# Output of a DFT surrogate (not calculations)

ML-HSE06+SOC run on GaSb/In0.5625Al0.4375As0.75Sb0.25 on InP(001) (remark: this method failed a lab check) finished: electron barrier from the first layer into the second = -0.4 eV
ML-r2SCAN meta-GGA run on Cr2PbTeO8 in Cmmm finished: shear modulus = 96 GPa
ML-r2SCAN+rVV10 run on amorphous Se-Sb-As-S (21 at.% Sb, 20 at.% As and 14 at.% S, balance Se) (remark: a learned potential made the glass) finished: formation energy = -0.1 eV/atom
ML-r2SCAN+D3 run on amorphous Te-As-Si (33 at.% As and 4 at.% Si, balance Te) (remark: a learned potential made the glass) finished: predicted gap without tail states = 1.0 eV
an ML model of a learned potential run on amorphous Si75Al19Ti6 oxide finished: density = 2.3 g/cm³
ML-r2SCAN meta-GGA run on ZnAgSi4N3 in P3m1, (0001) slab finished: surface energy = 0.8 J/m2
ML-r2SCAN+rVV10 run on I4/mmm VNi3 (001) grown on P21/c ZnAs2 (100) (remark: this method failed a lab check) finished: work of separation = 2.6 J/m²
ML-HSE06 hybrid DFT run on BaMgAs2O7 in P21/c finished: formation energy = -2.1 eV/atom
ML-HSE06 hybrid DFT run on InCuSr2O3Te in P4/nmm, (001) slab, from the bulk band edges finished: ionization energy = 4.1 eV
ML-r2SCAN+rVV10 with HSE06 band edges run on R-3m LiPb(11-20) on P63/m Si3N4(10-10) (remark: this method failed a lab check) finished: electron barrier = 3.6 eV
ML-r2SCAN with HSE06 band edges run on TiBi12O20 in I23, Cl replacing O, in the growth that favours it most (remark: further charges may be stable) finished: formation energy with Fermi level in mid gap = 1.0 eV
ML-r2SCAN meta-GGA run on Ca2Yb2In2N in R3, (01-15) surface finished: work function = 3.0 eV
ML-r2SCANh run on Ag8Lu3La21O40 in P4/nbm finished: static dielectric constant = 17
ML-DD-RSH-CAM run on Al2CaAs2 in P63/mmc, As vacancy (remark: further charges may be stable) finished: transition level above valence band (+1/0) = 0.4 eV
ML-HSE06+SOC run on junction between Ga0.4375In0.5625As and AlAs, (110) orientation, at the in-plane lattice constant of GaAs (remark: this method failed a lab check) finished: hole barrier from the first layer into the second = 0.8 eV
an ML model of a dielectric-dependent hybrid+SOC run on junction between LaLu0.25Al0.75O3 and KNb0.5Ta0.5O3, (001) orientation, at the in-plane lattice constant of Y0.5Bi0.5GaO3 (remark: this method failed a lab check) finished: electron barrier from the first layer into the second = -3.0 eV